Compound, Symmetry, System, Functional, Remark, Result
Zr2N2Te, P63/mmc, (11-20) surface, ML-r2SCAN+rVV10, -, surface energy 1.28 J m-2
Pt(111) on LiCl(001) (rock salt structure), -, -, ML-r2SCAN+rVV10 with HSE06 band edges, -, n-SBH 4.85 eV
orthorhombic Rb4NaBi9Se6Br9, Amm2, -, ML-r2SCAN+rVV10, -, unscreened plasma frequency 2.53 eV
Al8Cu4Te7P20Se, P21, -, ML-r2SCAN+rVV10, -, formation enthalpy -0.31 eV per atom
tetragonal Fe2Ge8O19, P-4m2, -, ML-r²SCAN, -, εs 12.7
NiAl(110) on Ta3N5(110) (pseudobrookite structure), -, -, ML-r2SCAN+rVV10, this method failed a lab check, work of interfacial separation per unit area 1.50 J m-2
I-42m Cu2HgSiTe4(110)/P-3m1 HfSe2(0001) junction, -, -, ML-r2SCAN+rVV10, this method failed a lab check, interface separation energy 0.20 J m-2
AlxGa1−xP (x = 0.0625)–InP heterointerface on GaAs(110), -, -, ML-HSE06 + SOC, this method failed a lab check, valence band discontinuity ΔEv (positive if higher in Al0.0625Ga0.9375P) -0.16 eV
S63Sb27Na10 glass, -, -, ML-r2SCAN+rVV10, a learned potential made the glass, Young's modulus 19.8 GPa
trigonal Mg2Sr3Ti4, P-3m1, -, ML-r²SCAN, -, formation enthalpy 0.17 eV per atom
CuSiO3, Pmma, -, ML-r2SCAN+rVV10, -, bulk modulus B0 61 GPa
Zn(0001) coating on Sr-terminated orthorhombic perovskite-type SrHfO3(010), -, -, ML-r2SCAN+rVV10 with HSE06 band edges, -, n-SBH 2.36 eV
rhombohedral BeGeN2(11-26) surface, R-3m, from the bulk band edges, ML-r²SCAN, -, VBM depth below vacuum 6.01 eV
Sc4Si2Ge4B2O21, P21, (001) surface, ML-r²SCAN, -, VBM depth below vacuum 7.80 eV
monoclinic Sr3P14, P2_1/c, O replacing P (O_P), ML-r2SCAN with HSE06 band edges, further charges may be stable, (0/-1) charge transition level above the VBM 1.64 eV
Mo(110) coating on orthorhombic perovskite-type NaTaO3(001), -, -, ML-r2SCAN+rVV10, this method failed a lab check, work of interfacial separation per unit area 1.87 J m-2
Na2Ti3Si3W2O16, P-1, -, ML-r2SCAN+U, -, formation enthalpy -2.80 eV per atom
SrAlH5, P21/c, -, ML-r²SCAN, -, conduction-band effective mass 0.60 m_0
Ba3Pu4O12, C2, -, ML-r²SCAN, -, conduction-band effective mass 13.4 m_0
triclinic Cu4Mo5O17, P-1, -, ML-r2SCAN+U, -, conduction-band effective mass 4.6 m_0
Zr0.81Ti0.19O0.82N0.79 glass, -, -, ML-r2SCAN+rVV10, a learned potential made the glass, gravimetric density 5.38 g/cm3
Pm-3m ScPt3(110) on Fm-3m HfB12(100), -, -, ML-r2SCAN+rVV10, this method failed a lab check, interface separation energy 4.12 J m-2
Nb in contact with BeTe(001), -, -, ML-r²SCAN, -, energy per unit interface area 0.72 J m-2
Cc Cu2SiSe3(010)/Cmc2_1 Cs2S3(010) junction, -, -, ML-r2SCAN+rVV10, this method failed a lab check, interface separation energy 0.40 J m-2